Surrogate-model predictions

At the ML-estimated HSE06 level, the Ti_C-Zr_Si pair in 4H-SiC shows a pair binding energy for a Fermi level at mid-gap of 0.31 eV.

At the ML-predicted HSE06 level, a complex of a hafnium vacancy and a K_i interstitial in ferroelectric orthorhombic HfO2 (remark: shallow levels aren't counted) shows a thermodynamic +1/-1 level above the valence band of 1.46 eV.